Surrogate-model predictions

- TaC(100)/Y$_2$Ge$_2$O$_7$(001) junction: ML-r²SCAN+rVV10 (remark: this method failed a lab check: work of separation) work of separation 1.39 J/m²
- Pmc21 AlInN2(010) [wurtzite (10-10)] on Fm-3m Rb2S(111): ML-r²SCAN+rVV10 work of separation 0.74 J/m²
- Ca(001) on MgF2(110) (rutile structure): ML-r²SCAN+rVV10 (remark: this method failed a lab check: a work of adhesion's change between two substrates) work of separation 0.64 J/m²
- KI(100)/BAs(100) junction: ML-r²SCAN+rVV10 work of separation 0.37 J/m²